Machine-learning estimates, not calculations

## TiAl(001)/InAs(110)
surrogate r2SCAN+rVV10 results
remark: this method failed a lab check: work of separation
interface separation energy: 2.79 J m⁻²

## YbIn(110)/TlInS$_2$(10-12)
surrogate r2SCAN+rVV10 results
remark: this method failed a lab check: work of separation
interface separation energy: 1.33 J m⁻²

## P63mc AlN(10-10) on P63/mmc BaAgSb(10-12)
surrogate r2SCAN+rVV10 results
interface separation energy: 1.3 J m⁻²

## Pt$_3$Te$_4$(0001)/BeTe(100)
surrogate r2SCAN+rVV10 results
remark: this method failed a lab check: work of separation
interface separation energy: 0.44 J m⁻²